Please note that all values here are machine-learned estimates of the indicated method's results, not actual calculations or measurements. Some random noise has been added.

We consider Hf on Si's site next to interstitial O in diamond cubic Si (Fd-3m), for which the ML-hybrid DFT (HSE06) binding energy (positive if they attract) (between neutral defects) is about 1.1 eV.
Entry for interstitial Li adjacent to interstitial Pt in zincblende GeSi (F-43m, ordered alloy phase): ML-hybrid DFT (HSE06) pair binding energy (neutral defects, positive if bound) = 1.2 eV.
We consider a Sn–Ru defect pair (Sn_Si–Ruᵢ) in Si (silicon), for which the ML-hybrid DFT (HSE06) E_bind for neutral pair from neutral constituents (energy released on pairing) is about 0.5 eV.
In ML-hybrid DFT (HSE06), the overall binding energy associated with a complex of one vacancy and one Bi and one Se on adjoining lattice sites in diamond-cubic Ge (Fd-3m) (remark: all defects neutral) is 3.93 eV.
For the pairing energy (neutral pair from neutral constituents, positive = bound) of Li$_\text{i}$-Hf$_\text{i}$ in zinc blende SiGe (alloy in an ordered configuration), ML-hybrid DFT (HSE06) yields 0.54 eV.
Checked the ML-hybrid DFT (HSE06) binding energy (positive if they attract) (between neutral defects) for interstitial H next to interstitial Zr in diamond cubic Si (Fd-3m) and got 1.7 eV.
ML-hybrid DFT (HSE06) | a defect pair of barium at a substitutional site and the vanadium interstitial in α-Ge | binding energy (neutral pair from neutral constituents, energy released on pairing) | about 2.5 eV
We report the ML-hybrid DFT (HSE06) binding energy (positive if they attract) (between neutral defects) for Ru$_{Si}$–Be$_{Si}$ in diamond cubic silicon as about 1.1 eV.
The ML-hybrid DFT (HSE06) complex binding energy (energy cost of separating the pair) for neutral defects for the Fe interstitial next to a substitutional Mg impurity in Ge is 1.7 eV.
Property: interstitial binding energy (relative to the existing neutral cluster and a distant neutral interstitial, positive if bound); system: an extra Sc atom between lattice sites attached to a single NV defect in diamond cubic silicon (Fd-3m, No. 227); ML-hybrid DFT (HSE06) value: 4.4 eV.
Note that the ML-hybrid DFT (HSE06) complex binding energy (energy cost of separating the pair) for neutral defects for Nb on Si's site next to interstitial Nb in diamond cubic Si (Fd-3m) is 1.8 eV.
Evaluating the incremental interstitial binding energy for a single Na interstitial bound to a single B4V defect in elemental silicon-I (remark: all defects neutral) with ML-hybrid DFT (HSE06) gives 3.63 eV.
For a system consisting of a complex of a vanadium interstitial and carbon on a lattice site in Ge, the ML-hybrid DFT (HSE06) pair binding energy (neutral pair from neutral constituents, > 0 is attractive) is about 1.6 eV.
The capture energy (drop in energy on adding one neutral interstitial to the neutral cluster) obtained with ML-hybrid DFT (HSE06) for diamond cubic Si (Fd-3m, No. 227) containing the Zr interstitial attached to the Ga2V complex is 2.47 eV.
